- Mn₆₁Zr₂₂B₁₇ metallic glass: ML-r²SCAN (remark: a learned potential made the glass) formation energy per atom (E_form) 0.04 eV/atom
- a-MgO₀.₅₅₃N₀.₂₉₈: ML-r2SCAN+rVV10 (remark: a learned potential made the glass) formation energy per atom (E_form) -1.86 eV/atom
- a-Sb₃₂Si₅₈Te₁₀: ML-r2SCAN+rVV10 (remark: a learned potential made the glass) formation energy per atom (E_form) 0.17 eV/atom
- amorphous 89B₂O₃–11Lu₂O₃ (mol%): ML-r2SCAN+rVV10 (remark: a learned potential made the glass) formation energy per atom (E_form) -2.71 eV/atom
- amorphous 88TeO₂–12PbO (mol%): ML-r2SCAN+rVV10 (remark: a learned potential made the glass) formation energy per atom (E_form) -1.11 eV/atom
- a-Nb₂₀Ga₆₅Te₁₅: ML-r2SCAN+rVV10 (remark: a learned potential made the glass) formation energy per atom (E_form) -0.07 eV/atom
- a-Fe₄₂Al₃₉H₁₉ (ρ = 2.249 g/cm³): ML-r2SCAN+rVV10 (remark: a learned potential made the glass) formation energy per atom (E_form) 0.10 eV/atom
- amorphous Ta33Ga28Sb39: ML-r2SCAN+rVV10 (remark: a learned potential made the glass) formation energy per atom (E_form) 0.04 eV/atom
- amorphous Zn44In28Sn28 oxide: ML-r2SCAN+rVV10 (remark: a learned potential made the glass) formation energy per atom (E_form) -1.69 eV/atom
- a-Hf₀.₇₇Sr₀.₂₃O₁.₀₉₈N₀.₄₄₈: ML-r2SCAN+rVV10 (remark: a learned potential made the glass) formation energy per atom (E_form) -3.04 eV/atom
- amorphous 61HfO₂–39TiO₂ (mol%): ML-r2SCAN+rVV10 (remark: a learned potential made the glass) formation energy per atom (E_form) -3.57 eV/atom
- amorphous Al73Ti18B9 oxide: ML-r2SCAN+rVV10 (remark: a learned potential made the glass) formation energy per atom (E_form) -3.17 eV/atom